Rough figures, taken from calculations and perturbed at random.

With approximate HSE06 + spin-orbit coupling, the segregation energy relative to the bulk for Si0.5Ge0.5 contacted by an amorphous Ti0.33(Si,Ge)0.67 film incorporating boron on silicon site 2 (adjacent to 2 Ti, 1 Ge and 2 Si, sample 2) is -0.41 eV.
Question: For substitutional As on Si site 1 of plane 5, with 4 Si nearest neighbors, in sample 3 of an amorphous Ti0.50Si0.50 contact to Si, what is the segregation energy relative to the bulk in approximate r2SCAN (VASP, relaxed, k points: 4)? Answer: -0.30 eV.
For the segregation energy relative to the bulk of substitutional Ga on Ge site 3, coordinated by 1 Ti, 2 Ge and 1 Si, in atomic layer 1 of the Si0.5Ge0.5/amorphous Ti0.33(Si,Ge)0.67 interface (sample 2), approximate HSE06 (Ansatz, unrelaxed, k points: 2) yields about -0.22 eV.
Evaluating the segregation energy relative to the bulk for substitutional Sb on Si site 1 of plane 1, with 4 Si nearest neighbors, in sample 1 of an amorphous Pt0.50Si0.50 contact to Si with approximate r2SCAN (VASP, relaxed) gives about -0.98 eV.
What does approximate HSE06 + spin-orbit coupling give for the segregation energy relative to the bulk of phosphorus in place of germanium at site 6, coordinated to 5 Ti and 2 Si, inside the amorphous Ti0.50(Si,Ge)0.50 layer contacting the Si0.5Ge0.5 substrate (sample 6)? -1.30 eV.
Modelling an amorphous Ti0.50Ge0.50 contact on Ge (sample 1) with Ga in place of the Ge atom at site 11 in the film (adjacent to 8 Ti and 1 Ge) with approximate r2SCAN (VASP, relaxed), one finds that the segregation energy relative to the bulk is about 0.28 eV.
As for substitutional P on Si site 1 of plane 2, with 4 Si nearest neighbors, in sample 3 of an amorphous Ni0.50Si0.50 contact to Si, the segregation energy relative to the bulk with approximate r2SCAN (Ansatz, unrelaxed, k points: 4) comes out at -0.9 eV.
System: a-Ti0.50(Si,Ge)0.50/Si0.5Ge0.5 interface model 7 with Sb_Ge in plane 1 (site 3, first shell of 2 Ge and 2 Si); functional: approximate r2SCAN (VASP, relaxed); segregation energy relative to the bulk: -1.18 eV.
Approximate HSE06 + spin-orbit coupling puts the segregation energy relative to the bulk for the Ga-for-Ge substitution on the amorphous side of the Ti0.33(Si,Ge)0.67/Si0.5Ge0.5 junction (sample 3, site 6, local environment: 3 Ti, 1 Ge, 2 Si) at about -0.68 eV.
Next is Si-site Sn at the junction of amorphous Ti0.50Si0.50 with Si (sample no. 15, layer 2, site no. 4, local environment: 1 Ti, 4 Si), where approximate r2SCAN (VASP, relaxed) puts the segregation energy relative to the bulk at about -0.2 eV.
Applied to Si0.5Ge0.5 contacted by an amorphous Ti0.50(Si,Ge)0.50 film incorporating antimony on silicon site 6 (adjacent to 4 Ti, 1 Ge and 1 Si, sample 12), approximate r2SCAN (VASP, relaxed) gives the segregation energy relative to the bulk as -0.79 eV.
The entry for the a-Ti0.50Si0.50/Si contact with Si-site As in the film (wide sample #4, site #1, neighbors 2 × Ti, 4 × Si) records the approximate HSE06 + spin-orbit coupling segregation energy relative to the bulk as about -1.33 eV.
The value we adopt for the approximate r2SCAN (VASP, relaxed, k points: 6) segregation energy relative to the bulk of B for Si in plane 5 (site 1, with 1 Ge and 3 Si as neighbours) at a contact of amorphous Ti0.33(Si,Ge)0.67 on Si0.5Ge0.5, sample 4 is -0.27 eV.
Checked the approximate r2SCAN (VASP, relaxed) segregation energy relative to the bulk for S for Ge in plane 3 (site 3, with 1 Ti, 1 Ge and 2 Si as neighbours) at a contact of amorphous Ti0.62(Si,Ge)0.38 on Si0.5Ge0.5, sample 3 and got -1.78 eV.
When a-Ti0.50Si0.50/Si contact sample 1 with interstitial Sn in the film (site 1, neighbors: 1 Ti, 8 Si) is treated with approximate r2SCAN (Ansatz, on VASP's structure), the segregation energy relative to the bulk is 0.18 eV.
With approximate HSE06 + spin-orbit coupling, the segregation energy relative to the bulk for indium replacing silicon at site 1 (surrounded by 3 Ge and 1 Si) in atomic layer 2 of sample 10 of an amorphous Ti0.50(Si,Ge)0.50 contact on Si0.5Ge0.5 is about -0.71 eV.
Approximate r2SCAN (VASP, relaxed) puts the segregation energy relative to the bulk for substitutional S on Si site 4 (3 Ti, 1 Ge and 2 Si neighbors) in plane 1 of the amorphous Ti0.50(Si,Ge)0.50/Si0.5Ge0.5 interface (sample 21) at -2.12 eV.
The approximate HSE06 + spin-orbit coupling result for the segregation energy relative to the bulk of substitutional Ga on Si site 1 of plane 3, with 4 Si nearest neighbors, in sample 3 of an amorphous Zr0.50Si0.50 contact to Si is about -0.73 eV.
